Machine-learning estimates for real and hypothetical materials (not simulated directly):

Yb3Y5In6Ga2Si6 in P-6m2, #187 was studied in ML-r2SCAN meta-GGA, where its estimated energy gap equals 0.00 eV.

Within ML-r2SCAN meta-GGA, K3WN3 in Cmcm, #63 (remark: without LO-TO splitting) is found to have a highest Γ-point phonon frequency of 966 cm⁻¹.

tantalum in tungsten at 800 K was studied in ML-r2SCAN meta-GGA, where its grain boundary segregation free energy equals -0.20 eV.

Y2Se4O11 in C2/c, #15 was studied in ML-r²SCANh, where its ion-clamped dielectric constant equals 3.42.

the interface of In0.125Ga0.875As0.625Sb0.375 with AlP0.3125Sb0.6875, coherently strained to (001)-oriented InP was studied in ML-HSE06 + SOC (remark: this method failed a lab check), where its electron barrier from In0.125Ga0.875As0.625Sb0.375 into AlP0.3125Sb0.6875 equals 0.45 eV.

Within ML-r²SCAN+rVV10, amorphous LaTiBiOx (La:Ti:Bi = 51:28:21) (remark: a learned potential made the glass) is found to have an E-modulus of 76 GPa.

The (110) face of Ti4Si3PtC in P-4, #81 was studied in ML-r2SCAN meta-GGA, where its surface energy per unit area equals 1.83 J/m².

PtHfO4 in I4/m, #87 was studied in ML-r2SCAN meta-GGA, where its formation energy from the elements equals -2.09 eV atom⁻¹.

The point defect Sn_Al in AlP in F-43m, #216 was studied in ML-r²SCAN+rVV10 with HSE06 band edges (remark: further charges may be stable), where its transition level ε(1+/0) measured from the VBM equals 2.20 eV.

Within ML-r²SCAN+rVV10 with HSE06 band edges, cubic SiC2N4 (110) covered by orthorhombic LaAsTe (001), coincidence cell 2 is found to have a hole barrier from LaAsTe into SiC2N4 of 2.57 eV.

KTiV2Cl11 in P1, #1 was studied in ML-r²SCAN+U+rVV10 (remark: without LO-TO splitting), where its highest Γ-point phonon frequency equals 398 cm⁻¹.

Within ML-r2SCAN meta-GGA, BaC18H in P-6, #174 is found to have a formation energy from the elements of -0.08 eV atom⁻¹.

The (01-15) face of Be3Te2Se in R-3m, #166 (from the bulk band edges) was studied in ML-r²SCAN+rVV10, where its ionization energy equals 5.39 eV.

Within ML-HSE06 hybrid DFT, CaYCuBi2S6 in Imm2 is found to have an ion-clamped dielectric constant of 8.00.

Within ML-r2SCAN meta-GGA, OsSb on amorphous SiO2 (remark: a learned potential made the glass) is found to have an ideal work of separation with unrelaxed surfaces of 0.04 J/m².

The (31-3) face of Nb2Al3Ag2Rh6S17 in Cm, #8 was studied in ML-r2SCAN meta-GGA, where its work function Φ equals 5.25 eV.